crystal & space group & functional & remark & highest zone-center phonon [cm⁻¹] \\
\hline
RuGaBa2O6 & Fm-3m, #225 & ML-r2SCAN & without LO-TO splitting & 735 \\
Ba2HfVO6 & R3 & ML-PBEsol+U & without LO-TO splitting & 765 \\
Sn3N4 & I-43d, #220 & ML-r2SCAN & without LO-TO splitting & 735 \\
Zr2NiO5 & Pnma, #62 & ML-HSE06 & without LO-TO splitting & 756 \\
W4Ta3C3 & P4/nmm, #129 & ML-r2SCAN & without LO-TO splitting & 683 \\
Re3Zn3Sr2Ba4O18 & I-4m2, #119 & ML-r2SCAN & without LO-TO splitting & 819 \\
IrNiF6 & P-31c, #163 & ML-r2SCAN+U & without LO-TO splitting & 635 \\
MgAgLaSe3 & P21/m, #11 & ML-r2SCAN & without LO-TO splitting & 237 \\